Predictions of a model fitted to DFT for known or invented materials:

Task: estimate the ML-r2SCAN with HSE06's shift result for melt-quenched amorphous GeSiTeSe (atomic ratio Ge:Si:Te:Se = 43:17:23:17) (remark: a learned potential made the glass; this method failed a lab check).
Answer: predicted optical band gap Eg from the Tauc plot 0.68 eV

Task: estimate the ML model of the study of adsorption in HSE06+D4 (starting from r2SCAN's structures) result for the (11-20) surface plane of CaRu6S8 [#148].
Answer: energy change on hydrogen adsorption using the HSE06 hybrid functional with Grimme's D4 dispersion -0.21 eV

Q: What does ML-r2SCAN meta-GGA give for Pt3Ag4 [C2/m]?
A: The predicted band gap is 0.00 eV.

Q: What does ML-r2SCAN meta-GGA give for BaLa2O2N [#164]?
A: The electron-phonon resistivity at 300 K is 39.5 micro-ohm cm.

Task: estimate the ML-GGA-PBEsol result for Cr2Au3N [P-3m1].
Answer: electron-phonon resistivity at 300 K 21.8 micro-ohm cm

Task: estimate the ML-r2SCAN meta-GGA result for Ni2In3 on top of β-Ga2O3(001).
Answer: interface energy per unit area 1.38 J m-2

Task: estimate the ML-r2SCAN with HSE06 band edges result for sulfur replacing oxygen (SO) in alpha-Li2O (remark: further charges may be stable).
Answer: (+1/0) donor level above the valence band 0.96 eV

Q: What does ML-r2SCAN meta-GGA give for the (1 1 0) surface plane of CsMgHfSbO6 [#216]?
A: The VBM depth below vacuum is 5.77 eV.

Task: estimate the ML-r2SCAN meta-GGA result for NiPdSe2 [#160].
Answer: formation energy per atom -0.28 eV per atom

Q: What does ML-r2SCAN+rVV10 give for Os(0001) on Al-ended V2AlC(0001) (211 MAX structure) (remark: this method failed a lab check)?
A: The reversible work per unit area to separate the interface into two free surfaces is 4.85 J m-2.

Task: estimate the ML-HSE06 + SOC result for the CdSe0.625S0.375/Ga0.4375Al0.5625As heterojunction, pseudomorphic on GaAs(001) (remark: this method failed a lab check).
Answer: conduction-band offset (Al0.5625Ga0.4375As minus CdS0.375Se0.625) 1.11 eV

Q: What does ML-r2SCAN+U+rVV10 give for TiMn4O12 [#116]?
A: The predicted band gap is 0.17 eV.